Approximate values from a learned model for materials that may not exist (not simulated directly)

[ML-hybrid DFT (HSE06)] BiIn2S4 [P4/nnc, No. 126], chlorine on the sulfur site (Cl_S) (remark: further charges may be stable): E(0/−) - E_VBM = 2.28 eV
[ML-hybrid DFT (HSE06)] AlCLi3Lu2O8 [P-1, No. 2], carbon-on-lutetium antisite (C_Lu) (remark: further charges may be stable): E(0/−) - E_VBM = 4.29 eV
[ML-r²SCAN with HSE06 band edges] Ag2CdGeSSe3 [Cm, No. 8], silver-site vacancy (V_Ag) (remark: further charges may be stable): E(0/−) - E_VBM = 0.05 eV
[ML-hybrid DFT (HSE06)] magnesium formate dihydrate [P21/c, No. 14], aluminum on the hydrogen site (Al_H) (remark: further charges may be stable): E(0/−) - E_VBM = 5.88 eV
[ML-r²SCAN with HSE06 band edges] CoP2 [P21/c], P vacancy (remark: further charges may be stable): E(0/−) - E_VBM = 0.47 eV
[ML-r²SCAN with HSE06 band edges] As6Ca5Ga2 [Pbam, No. 55], tin on the arsenic site (Sn_As) (remark: further charges may be stable): E(0/−) - E_VBM = 0.43 eV
[ML-hybrid DFT (HSE06)] beryllium sulfide [F-43m, No. 216], oxygen on the sulfur site (O_S) (remark: further charges may be stable): E(0/−) - E_VBM = 4.13 eV
[ML-r²SCAN with HSE06 band edges] Hf2N2S [Immm, No. 71], phosphorus on the sulfur site (P_S) (remark: further charges may be stable): E(0/−) - E_VBM = 0.82 eV
[ML-r²SCAN with HSE06 band edges] silver bismuth selenide [R-3m, No. 166], scandium on the bismuth site (Sc_Bi) (remark: further charges may be stable): E(0/−) - E_VBM = 0.88 eV
[ML-hybrid DFT (HSE06)] AlInN2 [P3m1, No. 156], nitrogen self-interstitial (N_i) (remark: further charges may be stable): E(0/−) - E_VBM = 1.87 eV
[ML-hybrid DFT (HSE06)] Mg2O3Zn [P-3m1, No. 164], nitrogen on the oxygen site (N_O) (remark: further charges may be stable): E(0/−) - E_VBM = 1.81 eV
[ML-r²SCAN with HSE06 band edges] B8HfIn5O24PbSc [R3, No. 146], lead self-interstitial (Pb_i) (remark: further charges may be stable): E(0/−) - E_VBM = 3.64 eV
[ML-hybrid DFT (HSE06)] Ge3N4 [P31c], Si on N's site (remark: further charges may be stable): E(0/−) - E_VBM = 2.61 eV
[ML-r²SCAN with HSE06 band edges] F6NbZn [P42nm, No. 102], zinc-site vacancy (V_Zn) (remark: further charges may be stable): E(0/−) - E_VBM = 0.92 eV
[ML-r²SCAN with HSE06 band edges] NOS2Y3 [C2/m, No. 12], zirconium on the yttrium site (Zr_Y) (remark: further charges may be stable): E(0/−) - E_VBM = 3.26 eV
[ML-hybrid DFT (HSE06)] Au2O4Sr [I41/a, No. 88], carbon on the oxygen site (C_O) (remark: further charges may be stable): E(0/−) - E_VBM = 2.46 eV